Surrogate-model predictions

Q: What does ML-HSE06 give for a complex of substitutional Ca on the Sn sublattice and a Na atom at an interstitial site in rutile SnO2 [P42/mnm]?
A: The binding energy of the complex formed via Ca_Sn(-2) + Na_i(+1) → Ca_Sn–Na_i(-1) is 1.19 eV.